Neural-network predictions for known or invented materials (not simulated directly)

ML-r²SCAN run on PaO(BO3) (C2/m), neutral B vacancy, B-rich finished: energy of formation = 9.24 eV
ML-RPBE run on Sc₄Hf₂C₄IBr (Pmma, no. 51), (011) face finished: RPBE ΔE_ads(*H) = -0.53 eV
ML-r2SCAN, quasi-harmonic to first order run on Co₄AlGe (Pmc2₁, no. 26) finished: mean linear thermal expansion coefficient at room temperature from r2SCAN = 12.9 ×10⁻⁶ K⁻¹
ML-r²SCAN run on AgMg4(TaO4)3 (I-42d) finished: effective hole mass = 9.1 m_e